Values estimated by a neural network for possibly hypothetical materials (not simulated directly):

ML-DFT-r2SCAN run on Co2AlSn2 (space group P-3m1) finished: resistivity times mean free path = 20.4 ×10⁻¹⁶ Ω m²
ML-DFT-r2SCAN run on Ti12Sn12SbAs (space group Pm) finished: resistivity times mean free path = 33.4 ×10⁻¹⁶ Ω m²
ML-DFT-r2SCAN run on Ca3Mg2Zn (space group P-31m) finished: resistivity times mean free path = 14.1 ×10⁻¹⁶ Ω m²
ML-DFT-r2SCAN run on SrFe4Cu5 (space group P4/mmm) finished: resistivity times mean free path = 13.6 ×10⁻¹⁶ Ω m²
ML-r2SCAN+rVV10 run on Nd3Hf3Te8 (space group C2/m) finished: resistivity times mean free path = 47.6 ×10⁻¹⁶ Ω m²
ML-DFT-r2SCAN run on La5Sn2C2 (space group Pbam) finished: resistivity times mean free path = 128 ×10⁻¹⁶ Ω m²
ML-DFT-r2SCAN run on Al4InGa2Co (space group Cm) finished: resistivity times mean free path = 16.8 ×10⁻¹⁶ Ω m²
ML-DFT-r2SCAN run on Re2SmAs (space group P63/mmc) finished: resistivity times mean free path = 20.0 ×10⁻¹⁶ Ω m²
ML-DFT-r2SCAN run on SrRhAl4Si2 (space group P4/mmm) finished: resistivity times mean free path = 27.8 ×10⁻¹⁶ Ω m²
ML-DFT-r2SCAN run on Mn2CoN2 (space group I4/mmm) finished: resistivity times mean free path = 21.1 ×10⁻¹⁶ Ω m²
ML-DFT-r2SCAN run on Rh4Zn2GaGe (space group P4/mmm) finished: resistivity times mean free path = 19.2 ×10⁻¹⁶ Ω m²
ML-r2SCAN+rVV10 run on La3CdS (space group Pn-3) finished: resistivity times mean free path = 33.5 ×10⁻¹⁶ Ω m²
ML-DFT-r2SCAN run on Pt2CuAg2 (space group C2/c) finished: resistivity times mean free path = 13.6 ×10⁻¹⁶ Ω m²
ML-DFT-r2SCAN run on ZnCu (space group P-6m2) finished: resistivity times mean free path = 7.6 ×10⁻¹⁶ Ω m²
ML-DFT-r2SCAN run on K8In16Pd3PtAu4 (space group C2/m) finished: resistivity times mean free path = 44.5 ×10⁻¹⁶ Ω m²
ML-DFT-r2SCAN run on Ni3CuGa (space group Pnma) finished: resistivity times mean free path = 12.0 ×10⁻¹⁶ Ω m²